Machine-learning estimates, not calculations

crystal	method	remark	ideal work of separation [J m-2]
Fd-3m ZnGa2O4(100) on F-43m CdS(100)	surrogate r²SCAN+rVV10	-	2
Pm-3m ZrRu(111) on I4/mmm NbPd3(101)	surrogate r²SCAN+rVV10	-	5.1
orthorhombic BaPd (010)/tetragonal HfSiS (001)	surrogate r²SCAN+rVV10	-	0.8
cubic VH2 (110)/monoclinic Ga2O3 (100)	surrogate r²SCAN+rVV10	this method failed a lab check: work of separation	1.4
tetragonal Co2B (101)/CaFe2O4-type SrY2O4 (001)	surrogate r²SCAN+rVV10	this method failed a lab check: work of separation	1.5
orthorhombic NiSi (001)/orthorhombic Ba2ZnAs2 (010)	surrogate r²SCAN+rVV10	this method failed a lab check: work of separation	1.3
wurtz-stannite Cu2CdSiS4 (010)/hexagonal AlN (10-10)	surrogate r²SCAN+rVV10	-	0.8
Pa-3 CuS2(100) on C2/m Al2O3(100)	surrogate r²SCAN+rVV10	this method failed a lab check: work of separation	0.4
cubic LuRh2 (100)/orthorhombic Pd7Se4 (100)	surrogate r²SCAN+rVV10	-	3.8
tetragonal BaNb4O6 (100)/orthorhombic VB (111)	surrogate r²SCAN+rVV10	-	3.4
Pm-3m VIr3(110) on R-3c NdAlO3(01-12)	surrogate r²SCAN+rVV10	this method failed a lab check: work of separation	2.1
hexagonal MoSe2 (0001)/trigonal SrMg2As2 (0001)	surrogate r²SCAN+rVV10	-	0.4